Machine-learning estimates (not first-principles results):

[ML-r²SCAN] O in Rh at 600 K: GB segregation free energy = -1.18 eV
[ML-r²SCAN] Ru host with Te solute at T = 750 K: GB segregation free energy = -1.00 eV
[ML-r²SCAN] Ba in Al at 550 K: GB segregation free energy = -2.25 eV
[ML-r²SCAN] Rh host with Ca solute at T = 550 K: GB segregation free energy = -1.24 eV
[ML-r²SCAN] Co in hcp Co at 450 K: GB segregation free energy = -0.10 eV
[ML-r²SCAN] Al host with Hf solute at T = 700 K: GB segregation free energy = -0.33 eV
[ML-r²SCAN] Ni host with Tl solute at T = 750 K: GB segregation free energy = -0.97 eV
[ML-r²SCAN] S in Pd at 800 K: GB segregation free energy = -1.04 eV